# Output of a DFT surrogate (not calculations)

Cr(110)/Se(10-10) by ML-r²SCAN+rVV10 (remark: this method failed a lab check) → work per unit area to separate the interface into two free surfaces 3.4 J/m^2
LaPb3(111)/PbSe(100) by ML-r²SCAN+rVV10 (remark: this method failed a lab check) → work per unit area to separate the interface into two free surfaces 0.8 J/m^2